Surrogate-model predictions

formula	functional	remark	work per unit area to separate the interface into two free surfaces [J/m²]
I4/m Nb5Se4(100) on Pm-3m Ca3PN(100)	ML-predicted r²SCAN+rVV10	this method failed a lab check: work of separation	0.91
Pnma ZrGe(010)/Fm-3m Pt(100) interface	ML-predicted r²SCAN+rVV10	-	4.66
P-6m2 WN(10-12)/Pm-3m SrTiO3(100) interface	ML-predicted r²SCAN+rVV10	this method failed a lab check: work of separation	3.1
F-43m InAs(100)/Fm-3m RbF(100) interface	ML-predicted r²SCAN+rVV10	-	0.37
Fm-3m Pd(111)/Fm-3m CaO(100) interface	ML-predicted r²SCAN+rVV10	this method failed a lab check: work of separation	1.22
F-43m ZnS(100)/Fm-3m LuN(100) interface	ML-predicted r²SCAN+rVV10	-	1.18
P-4m2 HgCdTe2(112) [zincblende (110)]/P4/nmm BaHBr(001) interface	ML-predicted r²SCAN+rVV10	-	0.2
Fm-3m PtIn2(111)/R-3m Bi2Te2Se(0001) interface	ML-predicted r²SCAN+rVV10	this method failed a lab check: work of separation	0.58
P6_3/mmc V2AlC(0001)/Fm-3m Ir(100) interface	ML-predicted r²SCAN+rVV10	-	6.76
I-42d CuGaS2(101) on P21/c Ca3WO6(001)	ML-predicted r²SCAN+rVV10	-	1.17
Fm-3m TiC(100)/R-3m Sb(0001) interface	ML-predicted r²SCAN+rVV10	-	0.72
Pm-3m Na3OCl(110) on P-4m2 CdZnTe2(100) [zincblende (110)]	ML-predicted r²SCAN+rVV10	-	0.82